Predictions of a model fitted to DFT for real and hypothetical materials (not simulated directly).

[ML-r2SCAN] Ca2Rh3AlSi4 (space group P-4m2): spin-orbit-corrected formation energy per atom = -0.76 eV per atom
[ML-r2SCAN] orthorhombic Zr12Ge3SbPd4Au12 (space group Pmm2): imaginary part of the interband dielectric function at 5 eV = 10.1
[ML-r2SCAN] monoclinic Ni2V3C4 (space group C2/m): R(650 nm) = 55.4 %
[ML-r2SCAN+rVV10] amorphous P48Nb30La17Ni5 oxide (remark: a learned potential made the glass): avg. bond length = 1.959 Å